Estimated by a model fitted to DFT

compound  space group  case  functional  result
HfSiO4  I41/amd  empty Si lattice site and one Sn atom in place of a host Si atom side by side  ML-predicted HSE06  binding energy evaluated at mid-gap 0.25 eV
4H-SiC  P63mc  Re on C's site next to interstitial N  estimated HSE06  fixed-charge binding energy (q = +1) 1.71 eV
monoclinic ZrO2  P21/c  substitutional P on the Zr site immediately neighbouring the Ga-on-Zr substitution  ML-predicted HSE06  binding energy for all-neutral constituents 4.29 eV
baddeleyite-type HfO2  -  interstitial Co adjacent to one Na atom in an interstitial position  ML-HSE06  binding energy of the complex formed via Co_i(+3) + Na_i(+1) → Co_i–Na_i(+4) -0.43 eV
β-Si3N4  P63/m  Sb on the Si sublattice adjacent to Ge occupying one Si site  ML-estimated HSE06  pair binding energy (Ge_Si(0) + Sb_Si(-1) → Ge_Si–Sb_Si(-1)) 0.09 eV
bulk hexagonal BN  -  V_B-Cr_i complex  ML-estimated HSE06  binding energy of the 0 complex 5.47 eV
zinc-blende BAs  -  Fe on B's site next to Sn on B's site  ML-estimated HSE06  pair binding energy at total charge +2 -0.26 eV
quartz (SiO2)  P3221  nearest-neighbor pair of Sc on the Si site and substitutional Fe on the Si sublattice  surrogate HSE06  E_B (neutral) 1.08 eV
2H-WS2  P63/mmc  vacancy of W next to interstitial Cu  surrogate HSE06  binding energy (positive if they attract) (between neutral defects) 2.42 eV
theta-Al2O3  -  nearest-neighbor pair of Ca at an Al site and a Be_Al substitution  surrogate HSE06  binding energy (attraction positive) for Be_Al(0) + Ca_Al(-1) → Be_Al–Ca_Al(-1) 0.58 eV
2H-MoS2  P63/mmc  first-neighbour pair formed by interstitial H and Si substituting for Mo  ML-HSE06  stabilization energy of the pair in Si_Mo(-2) + H_i(+1) → Si_Mo–H_i(-1) 1.93 eV
diamond cubic Si  Fd-3m  Cu_i interstitial paired with interstitial F  ML-HSE06  fixed-charge binding energy for Cu_i(+1) + F_i(-1) → Cu_i–F_i(0) 0.86 eV
diamond  -  nearest-neighbor pair of an extra, interstitial Mn atom and B substituting for C  surrogate HSE06  defect-pair binding energy for B_C(-1) + Mn_i(0) → B_C–Mn_i(-1) 0.52 eV
MgO  Fm-3m  one Zn atom in place of a host Mg atom immediately neighbouring a single Sc atom replacing Mg  estimated HSE06  binding energy for all-neutral constituents 0.47 eV
rutile GeO2  P42/mnm  complex of a Be_Ge substitution and a missing Ge atom  estimated HSE06  binding energy (positive if they attract) (Be_Ge(+1) + v_Ge(0) → Be_Ge–v_Ge(+1)) 1.69 eV
wurtzite AlN  -  nearest-neighbour pair of an extra Cl atom between lattice sites and the O_N substitutional defect  ML-predicted HSE06  binding energy for all-neutral constituents 3.77 eV
Hf0.5Zr0.5O2 in hafnia's polar orthorhombic form, with Hf and Zr in alternate (001) planes  -  complex of Ti on the Zr sublattice and Sb on the Zr sublattice at nearest-neighbour separation  ML-HSE06  binding energy with the Fermi level at the host's own trapped hole's level -0.04 eV
zinc-blende InP  -  Li on In's site next to Sn on In's site  ML-estimated HSE06  energy lowering upon pairing, Li_In(-2) + Sn_In(+1) → Li_In–Sn_In(-1) 0.6 eV
cuprite Cu2O  -  complex of Ni at an interstitial site and Sr on the Cu sublattice at nearest-neighbour separation  ML-predicted HSE06  binding energy (positive if they attract) (Sr_Cu(+1) + Ni_i(0) → Sr_Cu–Ni_i(+1)) 0.24 eV
rutile TiO2  P42/mnm  Zn on Ti's site next to interstitial vanadium (V, which isn't a vacancy)  surrogate DFT-HSE06  binding energy (Zn_Ti²⁻ + vanadiumᵢ³⁺ ⇌ (Zn_Ti-vanadiumᵢ)⁺, energy cost of separating the pair) 0.86 eV
zinc-blende GaP  F-43m  single Be interstitial in the first coordination shell of substitutional Cd on the Ga site  ML-predicted HSE06  binding energy evaluated at the conduction band's bottom 0.18 eV
bixbyite Sc2O3  -  nearest-neighbour pair of the Sb_Sc substitutional defect and the Fe_Sc substitutional defect  ML-predicted HSE06  binding energy with the Fermi level at the conduction band's bottom -0.31 eV
crystalline InGaZnO4, with Ga and Zn ordered in rows  -  Nb atom occupying a Zn site paired with a Re atom occupying a Zn site  ML-HSE06  pair binding energy (Nb_Zn(+3) + Re_Zn(+3) → Nb_Zn–Re_Zn(+6)) -2.08 eV
cubic Y2O3  Ia-3  complex of Ge on the Y site and substitutional Sn on the Y sublattice  ML-estimated HSE06  binding energy of the pair in charge state 0 0.6 eV